Machine-learning estimates for possibly hypothetical materials:

ML-r2SCAN meta-GGA run on ErRu2Ga2B (P4/mmm) (remark: 4f levels left out) finished: predicted bandgap energy = 0.0 eV
ML-r2SCAN meta-GGA run on tetragonal P5Au4 (I4/mmm) finished: predicted bandgap energy = 0.0 eV
ML-r2SCAN+rVV10 run on tetragonal Ti3AuP5 (P4/mmm) finished: predicted bandgap energy = 0.0 eV
ML-r2SCAN+rVV10 run on CuCd2BS4 (I-4) finished: predicted bandgap energy = 1.5 eV
ML-r2SCAN meta-GGA run on rhombohedral HgUO3 (R3c) finished: predicted bandgap energy = 1.3 eV
ML-r2SCAN meta-GGA run on rhombohedral Y4Ga4Ni3 (R-3m) finished: predicted bandgap energy = 0.0 eV
ML-r2SCAN meta-GGA run on tetragonal Ba9Sr9Ca3Mn3Rh (I4mm) finished: predicted bandgap energy = 0.0 eV
ML-r2SCAN meta-GGA run on hexagonal PtTaO2 (P63/mmc) finished: predicted bandgap energy = 0.0 eV